{"formula": "Ba-Sr-Al-Pd compound BaSr3Al2Pd4", "sg": "C2/m", "xc": "ML-r2SCAN", "volume per atom [Å3/atom]": 26.9}
{"formula": "Sr3LuRu2O9", "sg": "P63/mmc", "xc": "ML-r2SCAN", "Debye temperature from the mean phonon frequency [K]": 585}
{"formula": "cesium aluminum phosphide (Cs3Al2P3)", "sg": "P21/m", "xc": "ML-r2SCAN+rVV10 shifted to the HSE06 gap", "589 nm refractive index": 2.78}
{"formula": "RbHf3TlInF19", "sg": "P21/c", "xc": "ML-r2SCAN", "energy separation ΔE to the next valence band [eV]": 0.000}
{"formula": "Mg-Pt-Zn compound Mg2Pt3Zn2", "sg": "C2/m", "xc": "ML-r2SCAN", "maximum plasma energy ħω_p [eV]": 6.65}
{"formula": "Ca3Te2Se", "sg": "P-3m1", "xc": "ML-r2SCAN+rVV10", "average phonon frequency [cm-1]": 135}
{"formula": "Rb2KTa(CO)6", "sg": "P21/c", "xc": "ML-r2SCAN shifted to the HSE06 gap", "estimated excess of the optical onset over the energy gap [eV]": 0.027}
{"formula": "Sr7Mn8Si17O48", "sg": "P1", "xc": "ML-r2SCAN+U", "ρ_calc [g/cm3]": 3.74}
{"formula": "MoWCl4O4", "sg": "P21/m", "xc": "ML-HSE06", "estimated direct band gap [eV]": 2.57}
{"formula": "potassium actinium zinc hydride (KAcZn2H8)", "sg": "P-3", "xc": "ML-r2SCAN", "atomization energy per atom with SOC [eV/atom]": 2.45}
{"formula": "Ca-Ni-In compound CaNi6In6", "sg": "Immm", "xc": "ML-r2SCAN", "luminous transmittance T_lum for a 10 nm thin film [%]": 32.0}
{"formula": "Mg-Pd-Pt compound Mg3PdPt", "sg": "Cmcm", "xc": "ML-r2SCAN", "Young's modulus [GPa]": 94}